README: all listed values are machine-learned estimates of what the stated method would give and should not be cited as calculations or measurements. Some random noise has been added.

Note on the nearest-neighbour pair of substitutional Au on the Si site and the Ca-on-Si substitution in SiGe, ordered as zinc blende (the real alloy is random): neutral complex binding energy with estimated HSE06 is 1.2 eV.
For the amorphous Sc0.6La0.4O1.5/Si(001) interface with Zn at an interstitial site (remark: an idealized interface; a learned potential made the glass), the estimated r2SCAN best-site segregation energy (interface minus semiconductor interior) is -3.3 eV.
The estimated r2SCAN interfacial segregation energy for an interstitial Sc atom placed at the TaC-on-SiGe(001) interface (remark: an idealized interface) is -2.7 eV.
Evaluating the pair binding strength (energy by which the neutral pair lies below its separate neutral constituents) for rutile TiO2 with Fe on the Ti sublattice sitting right next to the As_Ti substitutional defect with estimated HSE06 gives 3.0 eV.
Property: minimum segregation energy (interface minus semiconductor interior, at the most favourable site); system: substitutional Ge in the interfacial region of VCoSi/Si(111) (remark: an idealized interface); estimated r2SCAN value: 0.10 eV.
Estimated HSE06 | Pt at an interstitial site paired with the Ti_i defect at nearest-neighbour distance in germanium (remark: all defects neutral) | defect-pair binding energy | 1.3 eV
The estimated HSE06 prediction for the binding energy (separated minus paired, all defects neutral) of a single Y atom replacing Ge next to O on the Ge sublattice in Ge is 3.3 eV.
For the 1NN complex of substitutional B on the Cd site with Sb occupying one Te site in CdTe, estimated HSE06 gives the neutral complex binding energy as 1.6 eV.
The value we adopt for the estimated HSE06 binding energy of SiGe with a single Zr interstitial sitting right next to substitutional Hf on the Ge site (remark: all defects neutral) is about 1.4 eV.
The estimated r2SCAN interface segregation energy (referenced to the dopant inside the semiconductor, negative if the best interface site attracts it) for interstitial Au at the interface of W (bcc) on Si(001) (remark: an idealized interface) is about -2.95 eV.
Q: What is the estimated r2SCAN interfacial segregation energy (energy at the preferred interface site, taking the semiconductor interior as zero) for the Sn-on-Si substitution at the interface of Si(001) with an overlayer of Zr3In (remark: an idealized interface)? A: -0.4 eV.
Based on estimated r2SCAN+rVV10, the relaxed separation work (lower of the values for leaving the impurity on the film or on the substrate) for TiAl(101)/Ti-ended Mn5Si3-type Ti5Si3(0001) with N impurities at 3.1e14 cm⁻² between film and substrate (remark: this method has passed no lab check, and failed one on pairs that react) is estimated at 2.8 J/m2.
For the work of separation (relaxed separated slabs minus the joined interface, per unit area, with the impurity on its preferred side) for a film of K(110) on MgO(110) (rock salt structure) with 1.1e15 F atoms per square centimetre at the interface (remark: this method failed a lab check: a work of adhesion's change between two substrates), the estimated r2SCAN+rVV10 value is 1.3 J/m².
The estimated r2SCAN value of the segregation energy (best interface site versus semiconductor bulk, negative values favour pile-up) for the H interstitial at the interface of NiSi2 on Ge(111) (remark: an idealized interface) is about -1.18 eV.
The estimated r2SCAN segregation energy (energy change on moving the dopant from inside the semiconductor to its most stable interface site) for the O interstitial at the interface between Ru and Ge(001) (remark: an idealized interface) is -1.0 eV.
When a single C atom replacing Si next to Se on the Si sublattice in SiGe, ordered as zinc blende (the real alloy is random) is treated with estimated HSE06, the neutral-state binding energy is 0.43 eV.
